Output of a DFT surrogate for real and hypothetical materials (not calculations):

Compound; Theory; Remark; Electron barrier height [eV]
face-centered cubic Ag(111) on β-BaCu4S3(021); ML-r²SCAN+rVV10 with HSE06 band edges; this method failed a lab check; 0.18
WC-type ZrTe(10-11) on tetragonal SrO2(001); ML-r²SCAN+rVV10 with HSE06 band edges; this method failed a lab check; 2.28
P213 PdGa(100) on R-3m CuCrO2(1-102); ML-r²SCAN+rVV10 with HSE06 band edges; this method failed a lab check; 1.81
α-Ta(100) on monoclinic Ga2O3(100); ML-r²SCAN+rVV10 with HSE06 band edges; this method failed a lab check; 0.05